Surrogate-model predictions

polar orthorhombic HfO2, 1NN complex of Ti substituting for Hf with substitutional Nb on the Hf site / ML-HSE06 / binding energy (attraction positive) for Nb_Hf(+1) + Ti_Hf(+2) → Nb_Hf–Ti_Hf(+3) -0.06 eV
germanium, Bi_Ge substitutional defect in the first coordination shell of substitutional Se on the Ge site / ML-HSE06 / binding energy (Fermi level at mid-gap) -0.12 eV